Formula & Space group & System & Method & Remark & Charge-state transition level (0/−) referenced to the VBM [eV] \\
\hline
orthorhombic Mg2ZnSeTe2 & Cmc21 & Se-site Ru & ML-r2SCAN with HSE06 band edges & further charges may be stable & 1.46 \\